Surrogate-model predictions

Crystal & Space group & System & Theory & Remark & Result \\
\hline
HfZrO4 & Pc & Ag on Hf's site next to La on Zr's site, an ordered alloy & ML-estimated HSE06 & - & binding energy E_b for (Ag(Hf)-La(Zr))^{4-} formed from Ag(Hf)^{3-} + La(Zr)^{-} (positive means attraction) -0.17 eV \\
4H-silicon carbide & P63mc & B-Cd pair (B(Si)–Cd(C)) & surrogate HSE06 & - & binding energy E_b for (B(Si)-Cd(C))^{0} formed from B(Si)^{-} + Cd(C)^{+} (positive means attraction) 2.27 eV \\
ferroelectric orthorhombic hafnium oxide & - & Nb-vacancy pair (Nb(Hf)–Va(Hf)) & estimated HSE06 & shallow levels aren't counted & (4-/5-) CTL below the CBM 0.79 eV \\
α-alumina & R-3c & Y-Zr pair (Y(Al)–Zr(Al)) & ML-predicted HSE06 & - & binding energy E_b for (Y(Al)-Zr(Al))^{0} formed from Y(Al)^{0} + Zr(Al)^{0} (positive means attraction) 0.36 eV \\
wurtzite beryllium oxide & - & Ni-H pair (Ni(Be)–H(i)) & estimated HSE06 & shallow levels aren't counted & (+/0) CTL above the VBM 4.49 eV \\
diamond cubic silicon & Fd-3m & Ag-Te pair (Ag(Si)–Te(Si)) & surrogate HSE06 & - & binding energy E_b for (Ag(Si)-Te(Si))^{-} formed from Ag(Si)^{-} + Te(Si)^{0} (positive means attraction) 2.16 eV \\
hexagonal lanthanum oxide & P-3m1 & Hf-Mn pair (Hf(La)–Mn(i)) & surrogate HSE06 & - & binding energy E_b for (Hf(La)-Mn(i))^{3+} formed from Hf(La)^{+} + Mn(i)^{2+} (positive means attraction) 0.34 eV \\
cubic zinc selenide & - & Cr-Cu pair (Cr(i)–Cu(i)) & ML-predicted HSE06 & - & binding energy E_b for Fermi level in the middle of the gap (positive means attraction) -0.05 eV \\
rutile GeO2 & P42/mnm & Ga on O's site next to Mg on Ge's site & surrogate HSE06 & shallow levels aren't counted & (3+/+) CTL above the VBM 1.65 eV \\
C & Fd-3m & Sb on C's site next to interstitial Co & ML-predicted HSE06 & - & binding energy E_b for (Sb(C)-Co(i))^{2+} formed from Sb(C)^{+} + Co(i)^{+} (positive means attraction) -1.37 eV \\
monoclinic ZrO2 & P21/c & N on O's site next to interstitial Li & surrogate HSE06 & shallow levels aren't counted & (5+/3+) CTL below the CBM 3.73 eV \\
zinc blende gallium antimonide & - & migration of the Zr(Ga)–Va(Ga) pair, 1+ charge state & ML-predicted r²SCAN & - & migration barrier 1.89 eV \\